Machine-learning estimates, not calculations

| Formula | Space group | Case | Theory | Result |
|---|---|---|---|---|
| 4H-silicon carbide | - | pair made of the carbon vacancy and a phosphorus substitutional on carbon (VC–PC) | ML-predicted HSE | pair binding energy (P(C)^+1 + V(C)^-2 → (P(C)-V(C))^-1, > 0 is attractive) 1.9 eV |
| theta-alumina | No. 12 | pair made of a silicon substitutional on aluminum and a sulfur substitutional on oxygen (SiAl–SO) | ML-predicted HSE | pair binding energy (S(O)^0 + Si(Al)^-1 → (S(O)-Si(Al))^-1, > 0 is attractive) 0.75 eV |